Estimates, from a fitted model

Columns: ML-estimated Debye temperature [K]; ML-estimated thermal conductivity [W/(m K)]
Re5Au6Pd: 255 30.2
Os0.2Ru0.8: 515 93
Ge6 V6 Y1: 520 5.1
Al2 Ba1 Pt2: 224 15.5
Ce<sub>0.31</sub>Gd<sub>0.69</sub>: 153 6.0
Mg6 Pr1 V6: 365 7.3
La3 Ni4 Si13: 471 22.4
Mo1 N2 Ni1: 518 23.6
Ir1 Si3 Tm1: 349 18.3
La<sub>0.9</sub>Gd<sub>0.1</sub>FeAsO<sub>0.85</sub>: 307 2.82
N3 Na1 Ru1: 359 14.1
Rh3 Sc5: 261 10.7
As3 Cs2 Sb3: 136 0.86
Rb<sub>0.2</sub>Na<sub>0.8</sub>F: 395 4.16
Ba1 Cd3 O12 Ru4: 411 2.51
BaCo2Zn9: 300 21.2